Estimates for ideal, clean interfaces

rhombohedral nickel(II) sulfide (112̄0) on top of hexagonal gallium(II) sulfide (0001) by surrogate r2SCAN+rVV10 (remark: this method failed a lab check: work of separation) → interfacial work of separation 0.28 J m-2
P4/nmm InBi(001) on P-4m2 HgCdTe2(100) [zincblende (110)] by surrogate r2SCAN+rVV10 (remark: this method failed a lab check: work of separation) → interfacial work of separation 0.28 J m-2
B2 PrHg(110) on top of cubic sodium selenide (110) by surrogate r2SCAN+rVV10 (remark: this method failed a lab check: work of separation) → interfacial work of separation 0.79 J m-2
tantalum nitride (101̄0) [P6̄m2] on top of cubic gallium nitride (100) by surrogate r2SCAN+rVV10 (remark: this method failed a lab check: work of separation) → interfacial work of separation 1.87 J m-2
tetragonal silver aluminum selenide (101) on top of orthorhombic YCuS₂(100) by surrogate r2SCAN+rVV10 → interfacial work of separation 0.51 J m-2
antimony(0001) coating on N-terminated tantalum nitride (101̄2) (tungsten carbide structure) by surrogate r2SCAN+rVV10 (remark: this method has passed no lab check, and failed one on pairs that react) → interfacial work of separation 0.53 J m-2
tetragonal lead chlorofluoride (001) on top of orthorhombic strontium zirconate (010) by surrogate r2SCAN+rVV10 → interfacial work of separation 0.72 J m-2
Pm-3m YB6(111) on Fm-3m BaF2(111) by surrogate r2SCAN+rVV10 (remark: this method failed a lab check: work of separation) → interfacial work of separation 0.72 J m-2
face-centered cubic palladium(111) on top of cubic tetrairon nitride (100) by surrogate r2SCAN+rVV10 → interfacial work of separation 4.86 J m-2
cubic iridium(111) on top of cubic strontium oxide (100) by surrogate r2SCAN+rVV10 (remark: this method failed a lab check: work of separation) → interfacial work of separation 1.11 J m-2
orthorhombic chromium monoboride (010) on top of CrB-type nickel monoboride (010) by surrogate r2SCAN+rVV10 → interfacial work of separation 5.81 J m-2
Cmcm ScSi(001) on P4132 Mo3Al2C(100) by surrogate r2SCAN+rVV10 → interfacial work of separation 3.07 J m-2
cubic ScPd₃(100) on top of cubic lanthanum tristannide (110) by surrogate r2SCAN+rVV10 → interfacial work of separation 2.65 J m-2
aluminum(111) coating on silica(101) (α-cristobalite structure) by surrogate r2SCAN+rVV10 (remark: this method failed a lab check: a work of adhesion's change between two substrates) → interfacial work of separation 0.26 J m-2
hexagonal nickel antimonide (101̄1) on top of body-centered cubic vanadium(111) by surrogate r2SCAN+rVV10 → interfacial work of separation 4.14 J m-2
tetragonal pentatantalum trisilicide (101) on top of trigonal germanium dioxide (101̄0) by surrogate r2SCAN+rVV10 (remark: this method failed a lab check: work of separation) → interfacial work of separation 3.78 J m-2
tetragonal Zr₃Te(100) on top of B1 potassium fluoride (100) by surrogate r2SCAN+rVV10 (remark: this method failed a lab check: work of separation) → interfacial work of separation 0.63 J m-2
rhombohedral PdCoO₂(011̄2) on top of pyrite-type platinum diarsenide (110) by surrogate r2SCAN+rVV10 (remark: this method failed a lab check: work of separation) → interfacial work of separation 1.58 J m-2
hexagonal vanadium phosphide (101̄0) on top of CsCl-type HoRh(110) by surrogate r2SCAN+rVV10 → interfacial work of separation 2.9 J m-2
cubic LaMg₂(110) on top of Fe2P-type palladium silicide (101̄0) by surrogate r2SCAN+rVV10 → interfacial work of separation 2.88 J m-2
tetragonal Sr₂Nb₅O₉(001) on top of face-centered cubic aluminum(111) by surrogate r2SCAN+rVV10 → interfacial work of separation 1.12 J m-2
cubic cobalt disilicide (110) on top of tetragonal trinickel phosphide (100) by surrogate r2SCAN+rVV10 → interfacial work of separation 3.39 J m-2
tetragonal Ti₅Se₄(110) on top of hexagonal scandium diboride (112̄0) by surrogate r2SCAN+rVV10 → interfacial work of separation 1.87 J m-2
trigonal discandium carbide (101̄0) on top of hexagonal manganese antimonide (101̄0) by surrogate r2SCAN+rVV10 → interfacial work of separation 2.13 J m-2